{"formula": "Rb2SeF6", "sg": "P31c", "xc": "ML-r2SCAN", "hole mass (along c) [m_e]": 11.7}
{"formula": "Ni30OsSi9", "sg": "C2/m", "xc": "ML-r2SCAN", "mean sound speed [km/s]": 3.83}